| compound | space group | system | method | monoisotopic lattice thermal conductivity [W m⁻¹ K⁻¹] |
|---|---|---|---|---|
| CaSiO3 | R-3 | at 300 K | ML-r²SCAN | 12 |